Compound	Space group	System	Functional	Remark	Result
zinc(II) oxide	P63mc	N_{O}	ML-PBE0	further charges may be stable	E(0/-1) - E_VBM 1.77 eV
RbB5O8	P21/c	(011) surface, from the bulk band edges	ML-r2SCAN	-	ionisation energy 7.76 eV